Values estimated by a neural network for possibly hypothetical materials

Task: estimate the ML-DFT (r2SCAN) result for Cs3(NH3)4F3 (I-43d, no. 220).
Answer: bulk modulus 20.6 GPa